Rough figures, taken from calculations and perturbed at random

formula  symmetry  case  method  result
Si  -  antimony–tellurium complex (Sb_Si–Te_Si)  approximate HSE06  E_bind for neutral pair from neutral constituents (energy released on pairing) 1.06 eV
monoclinic HfO2  P21/c, no. 14  indium–hydrogen complex (In_Hf–H_i)  approximate HSE06  E_bind for (In_Hf–H_i)^{•} formed from In_Hf^{×} + H_i^{•} (energy released on pairing) 0.01 eV